Neural-network predictions (not calculations):

ML-r2SCAN+U+rVV10 run on hexagonal Br₄CuTl₂ in P6₃/mmc finished: m_h* = 1.58 m₀
ML-r²SCAN run on a-HfSiO₄ with a crystalline AgNi overlayer (remark: a learned potential made the glass; this method failed a lab check) finished: effective metal work function = 4.57 eV